Surrogate-model predictions for real and hypothetical materials:

Sn and Sr on each other's sites in SrSn3 [P63/mmc] (charge: 0) was studied in ML-r²SCAN, where its formation energy of a close antisite pair equals 1.73 eV.
One aluminum and one gallium atom with their lattice sites swapped in AlGaBaSe4 [P4/nbm] (charge: 0) was studied in ML-r2SCAN+rVV10, where its formation energy of a close antisite pair equals 0.06 eV.
Within ML-r2SCAN+U, one lithium and one germanium atom with their lattice sites swapped in FeLiGeO4 [Imma] (charge: 0) is found to have a formation energy of a close antisite pair of 1.53 eV.
One aluminum and one scandium atom with their lattice sites swapped in ordered YSc17.5Al1.5N20 [Cmmm] (charge: 0) was studied in ML-r²SCAN, where its formation energy of a close antisite pair equals 0.30 eV.
Within ML-r²SCAN, In and N on each other's sites in In8GaN9 [I4/mmm] (charge: 0) is found to have a formation energy of a close antisite pair of 6.45 eV.
Within ML-r²SCAN, one scandium and one copper atom with their lattice sites swapped in Cu2MgSc2 [P4/mbm] (charge: 0) is found to have a formation energy of a close antisite pair of 1.69 eV.
Within ML-r²SCAN, one silver and one titanium atom with their lattice sites swapped in Ag3Ti2 [P4/nmm] (charge: 0) is found to have a formation energy of a close antisite pair of 1.21 eV.
One rhodium and one mercury atom with their lattice sites swapped in SnHgAgRh [F-43m] (charge: 0) was studied in ML-r²SCAN, where its formation energy of a close antisite pair equals 0.58 eV.
Within ML-r2SCAN+rVV10, one plutonium and one indium atom with their lattice sites swapped in PuInNa2I6 [R3] (charge: 0) is found to have a formation energy of a close antisite pair of 0.31 eV.
One magnesium and one gold atom with their lattice sites swapped in ordered Mg0.5Zn0.5Au [P63/mmc] (charge: 0) was studied in ML-r²SCAN, where its formation energy of a close antisite pair equals 1.11 eV.
Within ML-r2SCAN+rVV10, one tellurium and one ytterbium atom with their lattice sites swapped in In5Yb2Te4P18 [R-3m] (charge: 0) is found to have a formation energy of a close antisite pair of 2.50 eV.
Rh and Ni on each other's sites in YNiRhGa2 [P4/nmm] (charge: 0) was studied in ML-r²SCAN, where its formation energy of a close antisite pair equals 0.27 eV.
Within ML-r²SCAN, one nickel and one aluminum atom with their lattice sites swapped in Al6Ni6Sc [Immm] (charge: 0) is found to have a formation energy of a close antisite pair of 1.25 eV.
One boron and one nitrogen atom with their lattice sites swapped in B4N [Pbcn] (charge: 0) was studied in ML-r²SCAN, where its formation energy of a close antisite pair equals 3.08 eV.
Within ML-r²SCAN, La and Sr on each other's sites in Sr3LaAg2O8 [Amm2] (charge: 0) is found to have a formation energy of a close antisite pair of -0.17 eV.
Within ML-r²SCAN, one lanthanum and one magnesium atom with their lattice sites swapped in CdTi2MgLa2O9 [P21] (charge: 0) is found to have a formation energy of a close antisite pair of 2.14 eV.
One copper and one ruthenium atom with their lattice sites swapped in Ru2CuO5 [Pbcn] (charge: 0) was studied in ML-r2SCAN+U, where its formation energy of a close antisite pair equals 1.12 eV.
One indium and one scandium atom with their lattice sites swapped in InSc3C [Pm-3m] (charge: 0) was studied in ML-r²SCAN, where its formation energy of a close antisite pair equals 5.98 eV.
One gallium and one ruthenium atom with their lattice sites swapped in Ga6Ru7Sc4 [Im-3m] (charge: 0) was studied in ML-r²SCAN, where its formation energy of a close antisite pair equals 0.60 eV.
Within ML-r²SCAN, Sc and Si on each other's sites in Sc2Si2O7 [Pnma] (charge: 0) is found to have a formation energy of a close antisite pair of 3.59 eV.
Within ML-r²SCAN, one iridium and one vanadium atom with their lattice sites swapped in IrV11 [Immm] (charge: 0) is found to have a formation energy of a close antisite pair of 0.19 eV.
Within ML-r²SCAN, one arsenic and one scandium atom with their lattice sites swapped in Tc4ScAs2 [P42/mnm] (charge: 0) is found to have a formation energy of a close antisite pair of 2.60 eV.
Within ML-r²SCAN, one indium and one lanthanum atom with their lattice sites swapped in antiperovskite InLa3C (charge: 0) is found to have a formation energy of a close antisite pair of 3.57 eV.
Ir and Mg on each other's sites in Mg3IrIn3 [P63/mmc] (charge: 0) was studied in ML-r²SCAN, where its formation energy of a close antisite pair equals 1.88 eV.
One hydrogen and one bromine atom with their lattice sites swapped in C13H9BrO [P-1] (charge: 0) was studied in ML-r²SCAN, where its formation energy of a close antisite pair equals 1.71 eV.
One sulfur and one manganese atom with their lattice sites swapped in CrMnScSe2S2 [Cc] (charge: 0) was studied in ML-r2SCAN+rVV10, where its formation energy of a close antisite pair equals 3.95 eV.
In and Ta on each other's sites in Li2InTaO6 [C2/m] (charge: 0) was studied in ML-r²SCAN, where its formation energy of a close antisite pair equals 0.63 eV.
One bismuth and one vanadium atom with their lattice sites swapped in VBiO4 [I41/amd] (charge: 0) was studied in ML-r²SCAN, where its formation energy of a close antisite pair equals 3.97 eV.
One protactinium and one radium atom with their lattice sites swapped in Pa2Ra2O7 [Fd-3m] (charge: 0) was studied in ML-r²SCAN, where its formation energy of a close antisite pair equals 2.74 eV.
Pd and In on each other's sites in MnPd3In2 [P4/mmm] (charge: 0) was studied in ML-r²SCAN, where its formation energy of a close antisite pair equals 1.02 eV.
Within ML-r²SCAN, one silver and one indium atom with their lattice sites swapped in W2InAgO8 [P2/c] (charge: 0) is found to have a formation energy of a close antisite pair of 1.02 eV.
Within ML-r2SCAN+rVV10, Ga and Co on each other's sites in CoGa2S4 [I-42m] (charge: 0) is found to have a formation energy of a close antisite pair of 0.55 eV.